Output of a DFT surrogate for possibly hypothetical materials (not calculations).

ML-HSE run on Ca3Al2As4 (C2/c), native arsenic interstitial (remark: further charges may be stable) finished: transition level above valence band (+1/0) = 0.30 eV
ML-r²SCAN run on amorphous Si31.1Mg8.3O41.3N19.4 (remark: a learned potential made the glass) finished: estimated gap with tail states = 3.53 eV
ML-r2SCAN with HSE06 band edges run on ScAlO3 (Pnma), Mg on Sc's site, in the growth that favours it most (remark: further charges may be stable) finished: formation energy with Fermi level in mid gap = -0.48 eV
ML-r²SCAN run on amorphous SiO2/HfO2 with an oxide layer of 50% In and 50% Te (remark: a learned potential made the glass; this method failed a lab check; the HfO2 is largely crystalline) finished: threshold shift = -0.430 V